amorphous Co32Fe39B29; ML-r²SCAN (remark: a learned potential made the glass; the modulus is about 15% above a fully relaxed glass's); Young's modulus: 201 GPa
melt-quenched amorphous Fe–Al–W–Zr (70 at.% Fe, 18 at.% Al, 7 at.% W and 5 at.% Zr); ML-r²SCAN (remark: a learned potential made the glass; the modulus is about 15% above a fully relaxed glass's); Young's modulus: 140 GPa